Values estimated by a neural network for real and hypothetical materials.

| formula | method | remark | valence offset (film less substrate) [eV] |
|---|---|---|---|
| Cu₂CdGeSe₄(001) on a MgBe₂N₂(0001) substrate | ML-r2SCAN+rVV10 with HSE06 band edges | - | 0.55 |
| RuSb₂(110) on a Tb₂O₂Te(101) substrate, coincidence cell 2 | ML-r2SCAN+rVV10 with HSE06 band edges | 4f levels left out | -0.14 |
| Cu₂SnS₃(010) on a ZrSiO₄(100) substrate | ML-r2SCAN+rVV10 with HSE06 band edges | - | 3.74 |
| P4/nmm BaHfN2(001) on P4mm PbTiO3(100) | ML-r2SCAN+rVV10 with HSE06 band edges | - | 0.71 |
| MgV₂O₆(001) on a MgO(100) substrate | ML-r2SCAN+rVV10 with HSE06 band edges | - | -0.74 |
| Fm-3m K2O(111) on Pnma Ca2Si(001) | ML-r2SCAN+rVV10 with HSE06 band edges | - | -2.48 |
| P42/mnm SnO2(100) on P213 ZrOS(100), fit 2 | ML-r2SCAN+rVV10 with HSE06 band edges | - | -1.84 |
| Fm-3m LiF(100) on R-3c NdAlO3(11-20) | ML-r2SCAN+rVV10 with HSE06 band edges | 4f levels left out | -2.70 |
| SnO(001) on an AlGaN₂(010) [wurtzite (10-10)] substrate | ML-r2SCAN+rVV10 with HSE06 band edges | - | 1.80 |
| F-43m Li2AgSb(110) on C2/m Ga2O3(100) | ML-r2SCAN+rVV10 with HSE06 band edges | - | 4.46 |
| cubic CdS(110) on a hexagonal MoS₂(0001) substrate | ML-r2SCAN+rVV10 with HSE06 band edges | - | -0.79 |
| AlN(101̄0) on a BaMg₂As₂(101̄1) substrate | ML-r2SCAN+rVV10 with HSE06 band edges | - | -2.04 |
| Ga₂AsP(100) [zincblende (110)] on an YScO₃(100) substrate | ML-r2SCAN+rVV10 with HSE06 band edges | - | 3.07 |
| RbAgO(110) on a MgB₄(100) substrate | ML-r2SCAN+rVV10 with HSE06 band edges | - | -2.90 |
| cubic ZnS(110) on a CaNb₂O₆(100) substrate | ML-r2SCAN+rVV10 with HSE06 band edges | - | 1.19 |
| CaF₂(110) on a Bi₂Te₃(0001) substrate | ML-r2SCAN+rVV10 with HSE06 band edges | - | -3.69 |
| LiRhO₂(101̄4) on an Y₃GaO₆(110) substrate | ML-r2SCAN+rVV10 with HSE06 band edges | - | 1.58 |
| Bi₂Se₃(0001) on a K₂PtCl₆(100) substrate | ML-r2SCAN+rVV10 with HSE06 band edges | - | 0.83 |
| InSe(0001) [P6̄m2] on a hexagonal ZnS(101̄0) [4H polytype] substrate | ML-r2SCAN+rVV10 with HSE06 band edges | - | 0.58 |
| Fm-3m K2SiF6(111) on P42/mmc PtS(100) | ML-r2SCAN+rVV10 with HSE06 band edges | - | -5.53 |
| P42/mnm TiO2(110) on R3m InSe(0001) | ML-r2SCAN+rVV10 with HSE06 band edges | - | -2.47 |
| P63/mmc Zr2N2S(10-10) on Fm-3m MnS(100) | ML-r2SCAN+rVV10 with HSE06 band edges | - | -0.25 |
| R-3m Ba3As2O8(0001) on Fd-3m ZnGa2O4(100) | ML-r2SCAN+rVV10 with HSE06 band edges | - | 0.87 |
| Ba₃W₂O₉(112̄0) on a CaCd₂Sb₂(0001) substrate | ML-r2SCAN+rVV10 with HSE06 band edges | - | -3.41 |
| AlP(110) on a rhombohedral Ga₂O₃(101̄1) substrate | ML-r2SCAN+rVV10 with HSE06 band edges | - | 2.94 |
| Im-3 IrP3(100) on Fm-3m RbF(100), fit 2 | ML-r2SCAN+rVV10 with HSE06 band edges | - | 2.64 |
| P-3m1 SnS2(0001) on I-42d CaGeN2(110), fit 2 | ML-r2SCAN+rVV10 with HSE06 band edges | - | -1.32 |
| AlInP₂(112) [zincblende (110)] on a rhombohedral BaTiO₃(112̄0) substrate | ML-r2SCAN+rVV10 with HSE06 band edges | - | 3.21 |
| PrOCl(001) on a GaSe(0001) [P6₃/mmc] substrate | ML-r2SCAN+rVV10 with HSE06 band edges | 4f levels left out | -2.48 |
| R-3m RbErO2(0001) on Pc Ag2ZnSiS4(010), fit 2 | ML-r2SCAN+rVV10 with HSE06 band edges | 4f levels left out | 2.30 |
| Imma Zn2SnO4(100) [spinel (110)] on R-3m RbLuSe2(11-20) | ML-r2SCAN+rVV10 with HSE06 band edges | - | -2.02 |
| NaI(100) on a Ca₄As₂O(101) substrate | ML-r2SCAN+rVV10 with HSE06 band edges | - | -2.36 |